Machine-learning estimates, not calculations

{"compound": "tetragonal La₂O₂Te (101)/zircon GdVO₄ (100) interface", "method": "ML-predicted r2SCAN+rVV10", "work of separation W_sep [J/m²]": 0.8}
{"compound": "cubic YPd₃ (111)/face-centered cubic Au (110) interface", "method": "ML-predicted r2SCAN+rVV10", "work of separation W_sep [J/m²]": 2.76}
{"compound": "thortveitite-type In₂Si₂O₇ (010)/rhombohedral NaScO₂ (101̄4) interface", "method": "ML-predicted r2SCAN+rVV10", "work of separation W_sep [J/m²]": 1.59}
{"compound": "cubic Fe (110)/orthorhombic WTe₂ (001) interface", "method": "ML-predicted r2SCAN+rVV10", "work of separation W_sep [J/m²]": 1.54}